Rough figures, taken from calculations and perturbed at random

{"compound": "monoclinic ZrO2", "system": "nearest-neighbor pair of a H atom at an interstitial site and a missing Zr atom", "method": "approximate HSE06", "remark": "the host may rearrange around v_Zr–H_i(+1); the host may rearrange around v_Zr–H_i(0)", "thermodynamic +1/0 level above the valence band [eV]": 1.75}
{"compound": "diamond cubic Si", "space_group": "Fd-3m", "system": "C on Si's site next to interstitial H", "method": "approximate HSE06", "binding energy at E_F = the conduction band's bottom [eV]": 1.13}